Within ML-r2SCAN+D3, Se39Ge29Si28S4 glass (remark: a learned potential made the glass) is found to have an energy of formation (E_form) of -0.13 eV/atom.
Se78Te11Ga11 glass was studied in ML-r2SCAN+D3 (remark: a learned potential made the glass), where its energy of formation (E_form) equals -0.09 eV/atom.